Q: What does ML-r2SCAN with HSE06 band edges give for substitutional Ge on the N site in ordered Ga0.5Al0.5N in Pmc2_1 (remark: further charges may be stable)?
A: The (0/-) thermodynamic transition level above the valence band edge is 2.63 eV.

Q: What does ML-r2SCAN with HSE06 band edges give for interstitial Ga in Li2MnZrO4 in I-4m2 (in the growth that favours it most) (remark: further charges may be stable)?
A: The formation energy for E_F in the middle of the band gap is 3.54 eV.

Q: What does ML-r2SCAN with HSE06's shift give for amorphous Si89Co11 oxynitride with 77% N (remark: a learned potential made the glass; this method failed a lab check)?
A: The predicted E_Tauc is 3.91 eV.

Task: estimate the ML-r²SCAN result for AgRe in contact with amorphous HfO2, with 7 interfacial O atoms per nm² (remark: a learned potential made the glass; this method failed a lab check).
Answer: gate electrode EWF 5.19 eV